ML-r²SCAN predicts that Y2AgIn [Fm-3m] has a resistivity ρ at 300 K of 54 μΩ cm.

ML-PBEsol predicts that RhY4 [I4/m] has a resistivity ρ at 300 K of 99 μΩ cm.

ML-r²SCAN gives NbVW14 [Cmmm] a resistivity ρ at 300 K of 5.1 μΩ cm.

ML-r²SCAN gives Sc3NiB7 [Cmcm] a resistivity ρ at 300 K of 31.2 μΩ cm.

ML-r²SCAN gives Dy3NiP3Pd2 [Pmmn] a resistivity ρ at 300 K of 56 μΩ cm.

ML-PBEsol+SOC gives Ti5Al13Ir2Rh6 [Imm2] a resistivity ρ at 300 K of 86 μΩ cm.

ML-r²SCAN predicts that TiInGe [Cmcm] has a resistivity ρ at 300 K of 28.9 μΩ cm.

ML-PBEsol predicts that Sc3InO [Pm-3m] has a resistivity ρ at 300 K of 27.8 μΩ cm.

ML-r²SCAN predicts that Na3LaTa4O12 [Im-3] has a resistivity ρ at 300 K of 21.2 μΩ cm.

ML-PBEsol+SOC predicts that LaSnP [P213] has a resistivity ρ at 300 K of 74 μΩ cm.

ML-r²SCAN gives Au2CSe [Amm2] a resistivity ρ at 300 K of 29.7 μΩ cm.

ML-r²SCAN predicts that Zn3TcB4Ru8 [I-42m] has a resistivity ρ at 300 K of 45.5 μΩ cm.

ML-r²SCAN predicts that Tl2InCu4Pd21 [P4/mmm] has a resistivity ρ at 300 K of 16.7 μΩ cm.

ML-r²SCAN gives YCoC5 [P4/nnc] a resistivity ρ at 300 K of 37.0 μΩ cm.

ML-PBEsol+SOC gives Zr4SiC2S [P-6m2] a resistivity ρ at 300 K of 26.0 μΩ cm.

ML-r²SCAN predicts that LiPtSb [P42/mmc] has a resistivity ρ at 300 K of 21.4 μΩ cm.